Values estimated by a neural network for real and hypothetical materials.

At the ML-HSE06 with spin–orbit coupling level, In0.3125Ga0.6875As0.375Sb0.625/In0.5625Ga0.4375Sb grown on InP(001) (remark: this method failed a lab check) shows a conduction band offset (In0.5625Ga0.4375Sb relative to In0.3125Ga0.6875As0.375Sb0.625) of 0.2 eV.